Machine-learning estimates, not calculations

P213 CoSi(111)/Cmcm KCuO2(110) interface | ML-estimated r2SCAN+rVV10 (remark: this method failed a lab check: work of separation) | work of separation: 1.4 J/m²
I4/mmm NbPd3(001) on Pm-3m ThTe(111) | ML-estimated r2SCAN+rVV10 | work of separation: 2.95 J/m²
B-ended ReB2(0001) covered by Hf(0001) | ML-estimated r2SCAN+rVV10 (remark: this method has passed no lab check, and failed one on pairs that react) | work of separation: 5.09 J/m²
Pm-3m HoMg(100)/Fm-3m Cu(111) interface | ML-estimated r2SCAN+rVV10 | work of separation: 2.88 J/m²